Surrogate-model predictions

crystal, method, remark, work of interfacial separation [J/m^2]
Ia-3 Sc2O3(110) on P-3m1 SrZn2As2(10-11), ML-estimated r²SCAN+rVV10, -, 1.03
tetragonal In(101)/SiO2(101) [P41212], ML-estimated r²SCAN+rVV10, this method failed a lab check: work of separation, 1.67